# Output of a DFT surrogate (not calculations)

ML-HSE06 + spin-orbit coupling run on Cd0.3125Hg0.6875Te/Mg0.5Zn0.5Te heterojunction, (001) orientation, at the in-plane lattice constant of GaSb (remark: this method failed a lab check) finished: valence band lineup (Hg0.6875Cd0.3125Te measured from Zn0.5Mg0.5Te) = 0.8 eV
ML-HSE06 run on LaTlTe2 in R-3m, lanthanum self-interstitial (La(i)) (remark: further charges may be stable) finished: trap level E_t − E_v (+1/0) = 1.2 eV
ML-r2SCAN+rVV10 run on Ba4As2O in I4mm, T = 300 K finished: k_L (no isotope scattering) = 1.0 W m⁻¹ K⁻¹
ML-HSE06 run on Ag2Lu5Li3I20 in Imm2 finished: predicted band gap = 3.4 eV
ML-HSE06 run on MoRb2S4 in Cmc2_1 finished: predicted band gap = 2.2 eV
ML-r2SCAN run on Ru3Bi on amorphous ZrO2 with 4.5 O/nm² between them (remark: a learned potential made the glass; this method failed a lab check) finished: Φ_m,eff = 4.8 eV
ML-r2SCAN run on Sn6AuPt2 in P-31m, (Au_Pt + Pt_Au) defect complex, charge: 0 finished: energy required to interchange two atoms on nearby lattice sites = 0.4 eV
ML-r2SCAN run on AgI3O8 in I-4 finished: bulk modulus = 28 GPa
ML-r2SCAN+rVV10 run on a-Si0.84Li0.16O1.76 (remark: a learned potential made the glass) finished: E_form = -2.9 eV atom⁻¹
ML-r2SCAN run on Br7P10Gd in P-31m finished: static dielectric constant = 7
ML-r2SCAN run on ordered Zr2.5Ti0.5Ru2 in P4/mmm finished: E_form = -0.6 eV atom⁻¹
ML-r2SCAN run on Ag3Si2 in R-3m, (01-15) facet finished: workfunction = 4.5 eV